Formula	Symmetry	Theory	Stiffness coefficient c13 [GPa]
tetragonal Be8 Ir8 Ni4 Si3 Zn6	#87	ML-DFT (r2SCAN)	161
trigonal Au1 Bi1 Cd1 Sn1 Sr2	#156	ML-r²SCAN+rVV10	22
rhombohedral As2 O11 Sr1 Ta2	#166	ML-DFT (r2SCAN)	45
monoclinic Al1 C4 Na4 O3 P1	#4	ML-r²SCAN+rVV10	26
tetragonal Ir2 La1 Ti1 Zr1	#119	ML-DFT (r2SCAN)	114
LaCo4Ag	P-6m2	ML-DFT (r2SCAN)	77
triclinic F2 Fe1 Ni1 O8 P2 V1	#2	ML-r²SCAN+U	80
orthorhombic Ag1 Ge4 Pt1 Y2	#38	ML-DFT (r2SCAN)	77
hexagonal Co1 Hf3 Si5 Y4	#189	ML-DFT (r2SCAN)	57
monoclinic Al2 Te6 Zr1	#12	ML-r²SCAN+rVV10	12
tetragonal Fe3 Ir3 Mn1 Mo8 Rh1	#82	ML-DFT (r2SCAN)	188
Ba9Sn3N2	P-3m1	ML-DFT (r2SCAN)	14